# Estimates from a network trained on simulations for materials that may not exist (not calculations)

Bi (0001)/1L-WS$_2$; ML-r2SCAN+rVV10 with HSE06 band edges (remark: this method failed a lab check); n-type Schottky barrier 0.31 eV